{"compound": "ScCuSi", "space_group": "P63mc", "method": "ML-DFT (r2SCAN)", "formation energy from the elements [eV atom⁻¹]": -0.70}
{"compound": "SrH2Cl2", "space_group": "C2/m", "method": "ML-r2SCAN+rVV10", "hole effective mass mh* [m₀]": 4.7}